Surrogate-model predictions

A complex of a Mn atom occupying a W site and a F atom at an interstitial site in 2H-WS2 was studied in ML-HSE06 (remark: shallow levels aren't counted), where its distance of the -1/-2 level below the conduction band equals 0.04 eV.
A single Mg atom replacing Si in the first coordination shell of substitutional B on the Si site in 4H-SiC was studied in surrogate HSE06 (remark: shallow levels aren't counted), where its transition level below conduction band (-2/-3) equals 1.15 eV.
Ca on Al's site next to interstitial Ni in α-Al2O3 [R-3c] was studied in estimated HSE06 (remark: shallow levels aren't counted), where its CBM-referenced depth of ε(+3/+2) equals 7.73 eV.
Ca on In's site next to Mo on In's site in bixbyite In2O3 [Ia-3] was studied in ML-HSE06 (remark: shallow levels aren't counted), where its ε(+2/+1) measured down from the conduction band edge equals 0.58 eV.
The Li_Mg-Cu_i pair in rock-salt MgO was studied in ML-estimated HSE06 (remark: shallow levels aren't counted), where its 0/-2 transition level relative to the CBM (downward) equals 0.2 eV.
The N_C-Se_C pair in diamond was studied in ML-estimated HSE06 (remark: shallow levels aren't counted), where its depth of the +2/+1 level below the CBM equals 4.62 eV.
The Zr-on-Cu substitution adjacent to interstitial K in cuprite Cu2O was studied in ML-predicted HSE06 (remark: shallow levels aren't counted), where its charge transition level (+2/+1) below the conduction band minimum equals 0.93 eV.
Within estimated HSE06, a complex of interstitial Li and a single K interstitial at nearest-neighbour separation in bulk hexagonal BN (remark: shallow levels aren't counted) is found to have a transition level below conduction band (+2/0) of 2.1 eV.
A single Ga atom replacing Zr and Ba substituting for Zr on neighbouring sites in monoclinic ZrO2 was studied in ML-predicted HSE06 (remark: shallow levels aren't counted), where its transition level below conduction band (0/-1) equals 4.37 eV.
Within estimated HSE06, P on the O site beside Mg substituting for Be in wurtzite BeO [P63mc] (remark: shallow levels aren't counted) is found to have an energy of the 0/-1 transition below the conduction band bottom of 5.92 eV.
Within ML-estimated HSE06, substitutional La on the Mo site and Ge occupying one Mo site side by side in bulk 2H-MoS2 (remark: shallow levels aren't counted) is found to have a transition level below conduction band (-1/-2) of 0.58 eV.
A complex of an Ag atom occupying a Ga site and the P vacancy in cubic GaP was studied in ML-HSE06 (remark: shallow levels aren't counted), where its charge transition level (-1/-2) below the conduction band minimum equals 0.38 eV.